Values estimated by a neural network for real and hypothetical materials (not first-principles results):

GaAl3O6 (space group P21/m), (100) surface plane by ML-r2SCAN+rVV10 → valence band maximum below the vacuum level 7.28 eV
Mg2AsN3 (space group P42/mnm), (100) surface plane by ML-DFT-r2SCAN → valence band maximum below the vacuum level 4.90 eV
In7Gd2Nd7O24 (space group P63cm), (11-20) surface plane by ML-DFT-r2SCAN (remark: 4f levels left out) → valence band maximum below the vacuum level 5.47 eV
BeK2GeS4 (space group Fddd), (011) surface plane by ML-DFT-r2SCAN → valence band maximum below the vacuum level 4.94 eV
Tc3Ca2NaO9 (space group Pbca), (010) surface plane by ML-DFT-r2SCAN → valence band maximum below the vacuum level 4.25 eV
MnZnTeO6 (space group P312), (0001) surface plane by ML-r2SCAN+U → valence band maximum below the vacuum level 7.76 eV
AgHoBaTe3 (space group C2/m), (100) surface plane by ML-r2SCAN+rVV10 (remark: 4f levels left out) → valence band maximum below the vacuum level 4.93 eV
Al4Ga11InP16 (space group I-42m), (102) surface plane by ML-DFT-r2SCAN → valence band maximum below the vacuum level 5.67 eV